We used a machine-learned model to estimate what the named method would give for every value below; these are not calculations or measurements. Some random noise has been added.

The estimated HSE06 value of the neutral-state binding energy for a defect pair in wurtzite ZnO with one O atom in an interstitial position next to one Zn atom in an interstitial position is about 2.3 eV.
We report the estimated HSE06 binding energy (energy released when two neutral defects form a neutral pair) for a complex of the Ni_Sc substitutional defect and one Te atom in place of a host O atom at nearest-neighbour separation in Sc2O3 as 3.1 eV.
According to estimated HSE06, the defect binding energy (pair and separate parts all uncharged, positive means bound) for As occupying one O site and In substituting for Ge on neighbouring sites in quartz-type GeO2 equals 2.6 eV.
The estimated HSE06 prediction for the complex binding energy (sum of the two neutral formation energies minus that of the neutral pair) of the C-on-O substitution with Br on the O sublattice as its nearest neighbour in rutile TiO2 is 2.1 eV.
System: zinc-blende GaAs with one Nb atom in place of a host Ga atom sitting right next to a single Ga vacancy; functional: estimated HSE06; neutral-pair binding energy: about 2.1 eV.
With estimated HSE06, the defect binding energy (pair and separate parts all uncharged, positive means bound) for the first-neighbour pair formed by C on the O sublattice and interstitial Mo in quartz-type GeO2 is 4.8 eV.
